Machine-learning estimates, not calculations

* ZB GaAs, substitutional Zn on the Ga site adjacent to substitutional Ni on the Ga site: ML-predicted hybrid DFT (HSE06) binding energy (positive if they attract) (Fermi level at mid-gap) -0.27 eV
* rhombohedral YOF in R-3m, interstitial N diffusion, q=+3: estimated DFT (r2SCAN) migration barrier 1.11 eV
* zinc-blende InP in F-43m, interstitial F adjacent to interstitial Co: ML-predicted hybrid DFT (HSE06) binding energy (positive if they attract) (Co_i(+2) + F_i(-1) → Co_i–F_i(+1)) 0.9 eV
* HfO2 in Pca21, Al on Hf's site next to interstitial Be: ML-estimated hybrid DFT (HSE06) binding energy (positive if they attract) (Al_Hf(-1) + Be_i(+2) → Al_Hf–Be_i(+1)) 1.31 eV
* wurtzite ZnO in P6₃mc, interstitial Co diffusion, q=0: estimated DFT (r2SCAN) migration barrier 0.51 eV
* α-GaN, substitutional P on the N site adjacent to substitutional Na on the Ga site: estimated hybrid DFT (HSE06) binding energy (positive if they attract) (between neutral defects) 1.15 eV
* 4H-SiC in P6₃mc, substitutional Y on the Si site adjacent to substitutional Cl on the C site: ML-estimated hybrid DFT (HSE06) (remark: shallow levels aren't counted) transition level above valence band (0/-1) 2.84 eV
* c-Si, Si interstitial adjacent to interstitial Co: ML-predicted hybrid DFT (HSE06) binding energy (positive if they attract) (Fermi level at mid-gap) 0.87 eV
* fluorite-type CaF₂ in Fm-3m, interstitial Sc diffusion, q=+3: ML-estimated hybrid DFT (HSE06) migration barrier 2.57 eV
* zinc-blende GaP, P monovacancy adjacent to substitutional As on the Ga site: surrogate hybrid DFT (HSE06) binding energy (positive if they attract) (As_Ga(0) + v_P(-1) → As_Ga–v_P(-1)) 1.73 eV
* h-BN, substitutional Sn on the B site adjacent to substitutional Na on the B site: surrogate hybrid DFT (HSE06) binding energy (positive if they attract) (Fermi level at the conduction band's bottom) -1.09 eV
* anatase (TiO₂), substitutional Mg on the Ti site adjacent to substitutional Hf on the Ti site: ML-estimated hybrid DFT (HSE06) (remark: shallow levels aren't counted) transition level below conduction band (+1/0) 2.85 eV
* m-ZrO₂, interstitial K adjacent to substitutional Y on the Zr site: ML-hybrid DFT (HSE06) binding energy (positive if they attract) (Y_Zr(0) + K_i(+1) → Y_Zr–K_i(+1)) 0.2 eV
* wurtzite BeO, Be monovacancy adjacent to substitutional As on the O site: estimated hybrid DFT (HSE06) (remark: shallow levels aren't counted) transition level above valence band (+3/+2) 1.17 eV
* fcc Rh in Fm-3m, vacancy-mediated vanadium diffusion on the Rh sublattice: estimated DFT (r2SCAN) migration barrier 1.65 eV
* β-Ga2O3 in C2/m, Y on Ga's site next to a vacancy of O: ML-hybrid DFT (HSE06) (remark: shallow levels aren't counted) transition level above valence band (+2/0) 2.87 eV